Machine-learning estimates, not calculations

compound  method  remark  work of separation [J/m²]
rock-salt MgO(100)/cubic KBr(100) interface  ML-estimated r2SCAN+rVV10  -  0.26
rhombohedral IrF3(10-11)/cubic SrSe(100) interface  ML-estimated r2SCAN+rVV10  -  1.52
TaN(11-20) [P-62m]/rhombohedral RbSmSe2(10-14) interface  ML-estimated r2SCAN+rVV10  this method failed a lab check: work of separation  0.75
cubic LaSn3(110)/cubic KMgF3(100) interface  ML-estimated r2SCAN+rVV10  this method failed a lab check: work of separation  0.62
cation-ordered rock-salt Li3NbO4(100)/SnSe(010) [Cmcm] interface  ML-estimated r2SCAN+rVV10  -  0.44
cubic Fe4N(110)/tetragonal Nb4O5(100) interface  ML-estimated r2SCAN+rVV10  -  3.26
monoclinic MoO2(010)/ε-GaSe(0001) interface  ML-estimated r2SCAN+rVV10  this method failed a lab check: work of separation  0.24
marcasite-type CuSe2(001)/cubic ZrO2(111) interface  ML-estimated r2SCAN+rVV10  this method failed a lab check: work of separation  0.52
Cmcm CaAg(111) on P6422 TaSi2(10-11)  ML-estimated r2SCAN+rVV10  -  2.01
zinc-blende ZnTe(110)/orthorhombic GdAlO3(001) interface  ML-estimated r2SCAN+rVV10  -  0.59
tetragonal Hf5Te4(110)/cubic ErSb(100) interface  ML-estimated r2SCAN+rVV10  -  0.83
Pnnm Pd2B(101) on P-6m2 MoP(0001)  ML-estimated r2SCAN+rVV10  -  4.4
trigonal MgBe2N2(10-11)/rock-salt NiO(100) interface  ML-estimated r2SCAN+rVV10  -  1.85
cubic RbH(110)/orthorhombic CaCl2(110) interface  ML-estimated r2SCAN+rVV10  -  0.55
I41md NbAs(001) on P63/mmc Lu(0001)  ML-estimated r2SCAN+rVV10  -  4.02
P63/mmc AlTi4N3(0001) on P4/nmm ZrSiSe(001)  ML-estimated r2SCAN+rVV10  -  2.72
cubic CsPbCl3(100)/spinel Co3O4(100) interface  ML-estimated r2SCAN+rVV10  -  1.15
C2/c SrSiO3(11-1) on Immm Sr2PdO3(001)  ML-estimated r2SCAN+rVV10  -  0.44
tetragonal Zr2Si(101)/α-Ta(100) interface  ML-estimated r2SCAN+rVV10  -  4.01
tetragonal Nb3B2(100)/monoclinic CuAl(11-2) interface  ML-estimated r2SCAN+rVV10  -  4.11
HfO2(−111) (baddeleyite structure)–Zn(0001) interface  ML-estimated r2SCAN+rVV10  this method failed a lab check: a work of adhesion's change between two substrates  0.65
B2 TbMg(111)/tetragonal FePt(101) interface  ML-estimated r2SCAN+rVV10  -  3.15
tetragonal CoPt(100)/L12 HfIr3(111) interface  ML-estimated r2SCAN+rVV10  -  4.37
hexagonal MgB2(10-10)/cubic V3Sb(111) interface  ML-estimated r2SCAN+rVV10  -  6.13
cubic Nb3Pt(110)/tetragonal Ba2OTe(001) interface  ML-estimated r2SCAN+rVV10  this method failed a lab check: work of separation  1.11
tetragonal HfO2(101)/trigonal PtS2(0001) interface  ML-estimated r2SCAN+rVV10  -  0.64
cubic GeTe(100)/lorándite TlAsS2(001) interface  ML-estimated r2SCAN+rVV10  -  0.35
orthorhombic RuB2(110)/hexagonal K3P(10-10) interface  ML-estimated r2SCAN+rVV10  this method failed a lab check: work of separation  0.9
P4/nmm LaOF(001) on I4/mmm SrO2(001)  ML-estimated r2SCAN+rVV10  -  0.81
cubic CoGa(110)/CsCl-type NdHg(110) interface  ML-estimated r2SCAN+rVV10  -  2.38
tetragonal Zr9S2(001)/orthorhombic V3B4(001) interface  ML-estimated r2SCAN+rVV10  -  4.51
Pmmn Cu3Al(100) on P-3m1 TiTe2(0001)  ML-estimated r2SCAN+rVV10  -  0.87